Machine-learning estimates, not calculations

When Hf on O's site next to Si on Hf's site in monoclinic HfO2 is calculated with ML-predicted HSE06, the binding energy with pair and constituents neutral is 2.98 eV.

When Lu on Ga moving with a neighbouring V_Ga with charge -3 in GaN (wurtzite) is calculated with ML-r2SCAN, the long-range migration barrier is 2.44 eV.

When S interstitial, q = +1 in SiC (F-43m) (3C) is calculated with ML-r2SCAN, the migration barrier is 1.76 eV.

When C on O's site next to interstitial O in β-Ga2O3 is calculated with estimated HSE06, the fixed-charge binding energy (q = 0) is 2.03 eV.

We ran ML-predicted HSE06 on the Nb_Si-F_i pair in quartz (SiO2) (P3221) (remark: shallow levels aren't counted) and found that its thermodynamic charge transition level (+1/0) from the valence band is 0.6 eV.

We ran ML-HSE06 on the Hf-on-Zr substitution in the first coordination shell of a single K interstitial in monoclinic ZrO2 (P21/c) and found that its energy lowering upon pairing, Hf_Zr(0) + K_i(-1) → Hf_Zr–K_i(-1) is 0.11 eV.